Surrogate-model predictions

hafnon, HfSiO4, zinc on the hafnium site next to a missing hafnium atom by ML-estimated HSE06 => energy lowering upon pairing, Zn_Hf(-2) + v_Hf(-2) → Zn_Hf–v_Hf(-4) -0.64 eV
silicon, complex of substitutional Sc on the Si site and Cl on the Si sublattice at nearest-neighbour separation by surrogate HSE06 => binding energy (positive if they attract) (between neutral defects) 2.57 eV